LuAgSb2 (P4/nmm), (102) surface by an ML model of the study of adsorption in HSE06 (starting from r²SCAN's structures) -> adsorption energy of H by HSE06 -0.07 eV
In0.3125Ga0.6875As0.1875P0.8125/AlAs0.6875P0.3125 heterojunction on GaAs(001) by ML-HSE06+SOC (remark: this method failed a lab check) -> hole barrier from the first layer into the second 0.33 eV
Bi4Pb3O12 (#109) by ML-HSE06 -> estimated band gap 1.70 eV
ScNi2 (100)/LaCuO2 (01-12) Schottky contact by ML-r²SCAN+rVV10 with HSE06 band edges (remark: this method failed a lab check) -> electron barrier 1.09 eV